ML-DFT (r2SCAN) predicts that Co2RuInC (space group P4/mmm) has an intraband plasma energy at the r2SCAN level of 2.6 eV.
ML-DFT (r2SCAN) gives a (100) slab of Sr$_2$PbO$_3$(O$_2$) (space group P2$_1$2$_1$2$_1$) an E$_{surf}$ of 0.7 J/m2.
ML-DFT (r2SCAN) gives Ba$_2$Ta$_2$O$_7$ (space group Cmc2$_1$) (remark: without LO-TO splitting) a maximum zone-center phonon frequency (no LO-TO splitting) of 867 cm^-1.
ML-r²SCAN+rVV10 gives a hexagonal Ti$_2$AlC(0001)/hexagonal BeO(11$\bar{2}$0) junction (remark: this method failed a lab check) a W$_{sep}$ of 1.6 J/m2.